Surrogate-model predictions

{"compound": "TiSb2 (101) on top of Nb3B2 (110)", "method": "estimated r2SCAN+rVV10", "interfacial work of separation [J m⁻²]": 3.4}
{"compound": "CuAu3 (100) on top of Nb (110)", "method": "estimated r2SCAN+rVV10", "interfacial work of separation [J m⁻²]": 4.2}
{"compound": "Sb2Te3 (0001) on top of hexagonal Si3N4 (0001)", "method": "estimated r2SCAN+rVV10", "interfacial work of separation [J m⁻²]": 1}
{"compound": "Pm-3m ThRh3(100) on Fm-3m Ag(100)", "method": "estimated r2SCAN+rVV10", "interfacial work of separation [J m⁻²]": 3.6}
{"compound": "ScGe (111) on top of CaZnF4 (001)", "method": "estimated r2SCAN+rVV10", "remark": "this method failed a lab check: work of separation", "interfacial work of separation [J m⁻²]": 1.2}
{"compound": "Ta2Se3 (10-1) on top of Ti8Se3 (001)", "method": "estimated r2SCAN+rVV10", "interfacial work of separation [J m⁻²]": 1.5}
{"compound": "P-3m1 PtTe2(0001) on Fm-3m Be2C(111)", "method": "estimated r2SCAN+rVV10", "remark": "this method failed a lab check: work of separation", "interfacial work of separation [J m⁻²]": 0.5}
{"compound": "KMgH3 (110) on top of Sb2S3 (100)", "method": "estimated r2SCAN+rVV10", "interfacial work of separation [J m⁻²]": 0.5}
{"compound": "TiAl3 (101) on top of HfMo2 (111)", "method": "estimated r2SCAN+rVV10", "interfacial work of separation [J m⁻²]": 4.6}
{"compound": "NbTe2 (20-1) on top of Pd (100)", "method": "estimated r2SCAN+rVV10", "interfacial work of separation [J m⁻²]": 1.9}
{"compound": "PtSe2 (0001) on top of hexagonal GaN (0001)B", "method": "estimated r2SCAN+rVV10", "remark": "this method failed a lab check: work of separation", "interfacial work of separation [J m⁻²]": 0.7}
{"compound": "Ni (001) on top of Ta-terminated Ta2N (10−11)", "method": "estimated r2SCAN+rVV10", "remark": "this method has passed no lab check, and failed one on pairs that react", "interfacial work of separation [J m⁻²]": 5.2}
{"compound": "Fd-3m Si(111) on Cmcm CaSO4(001)", "method": "estimated r2SCAN+rVV10", "interfacial work of separation [J m⁻²]": 0.7}
{"compound": "P6/mmm ThIr5(10-10) on Pnma Ni2Si(100)", "method": "estimated r2SCAN+rVV10", "interfacial work of separation [J m⁻²]": 4}
{"compound": "Nb5Se4 (100) on top of GaF3 (10-14)", "method": "estimated r2SCAN+rVV10", "remark": "this method failed a lab check: work of separation", "interfacial work of separation [J m⁻²]": 1.1}
{"compound": "YSi (010) on top of CdSnAs2 (110)", "method": "estimated r2SCAN+rVV10", "remark": "this method failed a lab check: work of separation", "interfacial work of separation [J m⁻²]": 1.6}
{"compound": "Li2AgSb (100) on top of BaSe (100)", "method": "estimated r2SCAN+rVV10", "interfacial work of separation [J m⁻²]": 0.8}
{"compound": "I4/mmm TiH2(101) on I4/m Nb5Se4(110)", "method": "estimated r2SCAN+rVV10", "interfacial work of separation [J m⁻²]": 1.3}
{"compound": "Ac (110) on top of Mo (110)", "method": "estimated r2SCAN+rVV10", "interfacial work of separation [J m⁻²]": 2.5}
{"compound": "Cu6Sn5 (110) on top of AlAs (100)", "method": "estimated r2SCAN+rVV10", "remark": "this method failed a lab check: work of separation", "interfacial work of separation [J m⁻²]": 1.6}
{"compound": "TiGa3 (001) on top of LaZn (100)", "method": "estimated r2SCAN+rVV10", "interfacial work of separation [J m⁻²]": 2.6}
{"compound": "Hf3Al3C5 (0001) on top of Na2HgO2 (001)", "method": "estimated r2SCAN+rVV10", "remark": "this method failed a lab check: work of separation", "interfacial work of separation [J m⁻²]": 2.8}
{"compound": "ZrSi2 (021) on top of Sb2Te3 (0001)", "method": "estimated r2SCAN+rVV10", "remark": "this method failed a lab check: work of separation", "interfacial work of separation [J m⁻²]": 0.6}
{"compound": "P21/m Ir4Si5(001) on Fm-3m Th(111)", "method": "estimated r2SCAN+rVV10", "interfacial work of separation [J m⁻²]": 3.7}
{"compound": "P6/mmm TaB2(0001) on Pm-3m LiTl(111)", "method": "estimated r2SCAN+rVV10", "interfacial work of separation [J m⁻²]": 2.6}
{"compound": "HoS (100) on top of Ir2Si (100)", "method": "estimated r2SCAN+rVV10", "interfacial work of separation [J m⁻²]": 3}
{"compound": "YAlO3 (100) on top of Y2O3 (110)", "method": "estimated r2SCAN+rVV10", "interfacial work of separation [J m⁻²]": 2}
{"compound": "Re(0001) on Li3PO4(110) (lithiophosphate structure)", "method": "estimated r2SCAN+rVV10", "remark": "this method failed a lab check: a work of adhesion's change between two substrates", "interfacial work of separation [J m⁻²]": 0.7}
{"compound": "Ag (100) on top of Ru2Si (001)", "method": "estimated r2SCAN+rVV10", "interfacial work of separation [J m⁻²]": 2.4}
{"compound": "NbIr (110) on top of SrS2 (001)", "method": "estimated r2SCAN+rVV10", "remark": "this method failed a lab check: work of separation", "interfacial work of separation [J m⁻²]": 3}
{"compound": "Pt (001) on top of WO3 (−101)", "method": "estimated r2SCAN+rVV10", "remark": "this method failed a lab check: a work of adhesion's change between two substrates", "interfacial work of separation [J m⁻²]": 0.6}
{"compound": "SbI3 (0001) on top of SrCuAs (0001)", "method": "estimated r2SCAN+rVV10", "interfacial work of separation [J m⁻²]": 0.8}